These calculated values have been blurred a little, so none is exact.

Within approximate r²SCAN, the upper bound for the barrier height of long-range 3-D migration for Ta migration by the interstitial mechanism in WSe2 (P63/mmc, bulk 2H, charge 0, unpaired electrons: 5) (remark: If the spin changes on the way, to 1 unpaired electrons, the barrier in r2SCAN could be as low as 1.43 eV; If the spin changes on the way, to 3 unpaired electrons, the barrier in r2SCAN in the smaller cell could be as low as 1.36 eV) comes to about 3.3 eV.
According to approximate r²SCAN, the minimum energy found with respect to the nearest pair for charge +1 and defect–defect distance 4.41 Å for an aluminum–vacancy defect pair (Al_{Ge}–V_{O}) in argutite (GeO2) equals about 0.45 eV.
For the junction between CdMgTe (Cd fraction 0.875) and MgSeTe (Te fraction 0.875), strained to MgSe0.125Te0.875 (110), we find the approximate HSE06+SOC conduction band lineup (MgSe0.125Te0.875 measured from Cd0.875Mg0.125Te) to be about 0.52 eV.
When the Si impurity in Cu at T = 800 K is treated with approximate r²SCAN, the solute segregation energy at the strongest trapping site is -0.7 eV.
Note on Co migration by the vacancy mechanism in W (Im-3m, bcc, on W's site, paired with a vacancy of W): solute-vacancy binding energy (positive when binding is favorable) with approximate r²SCAN is 0.09 eV.
The table lists the approximate HSE metastable triple donor level (3+/2+) below Ec for S on O's site next to Y on Hf's site in monoclinic HfO2 (P21/c) (remark: a level of S_O–Y_Hf may be missing) as about 3.31 eV.
In the approximate r2SCAN+rVV10 with HSE06 band edges description of the 2D heterostructure SnS2/ZrNCl, the conduction band lineup (SnS2 measured from ZrNCl) is about -0.38 eV.
In this work, the transition level (6+/4+) above Ev for a nitrogen–nitrogen defect pair (N_{O}–N_{O}) in monoclinic ZrO2 (remark: N_O–N_O(+6) may not be converged) at the approximate HSE level is about 1.07 eV.
For the rigid work of separation of Cu3Au (111)/single-layer PdS2, approximate r2SCAN+rVV10 yields 0.9 J/m^2.
Approximate HSE predicts the complex binding energy for (Al_{Si}–N_{O})⁶⁺ formed from Al_{Si}⁺ + N_{O}⁵⁺ (positive = bound) for an aluminum–nitrogen defect pair (Al_{Si}–N_{O}) in zircon (ZrSiO4) (remark: Al_Si–N_O(+6) has rearranged away from the named sites; Al_Si–N_O(+6) may not be converged; N_O(+5) can rearrange into a lower defect; N_O(+5) may not be converged; the host may rearrange around N_O(+5)) to be 5.64 eV.
If approximate r²SCAN is used for a fluorine–scandium defect pair (F_{O}–Sc_{Hf}) in o-HfO2 (Pca21), the resulting minimum energy found with respect to the nearest pair for charge 0 and defect–defect distance 4.94 Å is 0.48 eV.
What does approximate HSE give for the impurity segregation energy (interface minus bulk Al0.25Ga0.75N) of H as an interstitial at the interface of Al0.25Ga0.75N on GaN(0001) (2.85×10¹⁴ per cm²)? 0.03 eV.
Approximate HSE06+SOC | the junction between GaAs and In0.125Al0.875P0.875Sb0.125, strained to GaAs (001) | conduction band lineup (In0.125Al0.875P0.875Sb0.125 measured from GaAs) | -0.35 eV
